Estimates, from a fitted model

Columns: ML-estimated bulk modulus B [gigapascals]; ML-estimated indentation hardness [gigapascals]; ML-estimated formation energy [eV per atom]; ML-estimated θ_D [K]
Pb3Pt5Al3Ho = 130 4.80 -0.75 196
Nb2RuN = 270 10.5 -0.69 412
cubic Li0.08V0.92N (Fm-3m, No. 225) = 270 15.9 -1.15 738
ZrIn2Se5 = 38 2.18 -0.95 200
SnZrO4 = 200 10.1 -2.90 551
Ni6Co4Na3F24 = 79 3.15 -2.43 433
Ga2V = 110 4.58 -0.21 409
Ba(CoSb3)4 = 90 5.7 -0.25 288
Ni2SiC = 190 4.65 -0.23 510
Cu2(OH)3S = 35 2.08 -0.84 314
MnRhSi = 150 7.4 -0.64 402
Mn0.2Fe1.8SiSe4 = 45 2.50 -0.50 230
Ba2Al9O18P = 120 9.6 -3.42 567
Re3O = 350 11.4 -0.35 375
La0.52Ce0.48Co2P2 = 130 7.7 -1.03 445
LuSbCo = 110 6.3 -0.70 261